Surrogate-model predictions

ML-estimated HSE06 hybrid DFT gives a Mn–vacancy defect pair (Mn_Ga–V_Ga) in 3C-GaP a binding energy for Mn_Ga× + V_Ga× + h⁺ -> (Mn_Ga-V_Ga)• (positive = bound) of 0.4 eV.
ML-HSE06 hybrid DFT predicts that a vanadium interstitial complexed with a vanadium interstitial in monoclinic ZrO₂ has a binding energy for neutral pair from neutral constituents (positive = bound) of 0.96 eV.